## Ca5P3O12F(11-20)/CuInSe2(103) interface
ML-r²SCAN+rVV10 with HSE06 band edges results
valence offset (film less substrate): -3.20 eV